Surrogate-model predictions for real and hypothetical materials (not calculations).

Calculations on HgZrTe3 [Pnma] with ML-r2SCAN+rVV10 shifted to the HSE06 gap yield an index of refraction along c at a wavelength of 589 nm of 4.15.
Calculations on Cs2Ca2BiAs [P4mm] with ML-r2SCAN+rVV10 shifted to the HSE06 gap yield an index of refraction along c at a wavelength of 589 nm of 3.15.
With ML-r2SCAN+rVV10 shifted to the HSE06 gap, we obtain for CH7ClCuN2Mg6 [Pnma] an index of refraction along c at a wavelength of 589 nm of 2.03.
Calculations on Li10Lu10O19 [P2] with ML-r2SCAN shifted to the HSE06 gap yield an index of refraction along c at a wavelength of 589 nm of 1.98.
Calculations on C8H18N2O4 [C2/m] with ML-r2SCAN shifted to the HSE06 gap yield an index of refraction along c at a wavelength of 589 nm of 1.58.
With ML-r2SCAN shifted to the HSE06 gap, we obtain for Ba3ReTc2H27 [P63/mmc] an index of refraction along c at a wavelength of 589 nm of 2.00.
Calculations on Ba2ZnBi2 [Cmc21] with ML-r2SCAN shifted to the HSE06 gap with spin–orbit coupling yield an index of refraction along c at a wavelength of 589 nm of 3.96.
Calculations on ordered CsSr0.5Ba0.5Bi [P-4m2] with ML-r2SCAN+rVV10 shifted to the HSE06 gap yield an index of refraction along c at a wavelength of 589 nm of 3.36.
Calculations on AlCu3(OH)6I3 [P-3m1] with ML-r2SCAN shifted to the HSE06 gap yield an index of refraction along c at a wavelength of 589 nm of 2.09.
With ML-r2SCAN shifted to the HSE06 gap with spin–orbit coupling, we obtain for Na3Bi3ZrS8 [R-3m] an index of refraction along c at a wavelength of 589 nm of 2.99.
With ML-r2SCAN+rVV10 shifted to the HSE06 gap, we obtain for LiVSeS [P63mc] an index of refraction along c at a wavelength of 589 nm of 2.77.
With ML-r2SCAN shifted to the HSE06 gap with spin–orbit coupling, we obtain for CaLiBiS3 [P21/m] an index of refraction along c at a wavelength of 589 nm of 3.19.